glassy Sb-As-Se (32 at.% As and 24 at.% Se, balance Sb)
functional: ML-r2SCAN+rVV10
remark: a learned potential made the glass
Young's modulus E: 27.4 GPa

β-Al1.25In0.25Ga0.5O3/β-Ga1.75Al0.25O3 heterostructure on a (−201) β-Al0.5Ga1.5O3 substrate
functional: an ML model of a dielectric-dependent hybrid+SOC
remark: this method failed a lab check
ΔEc (β-Al0.25Ga1.75O3 relative to β-Al1.25In0.25Ga0.5O3): -0.58 eV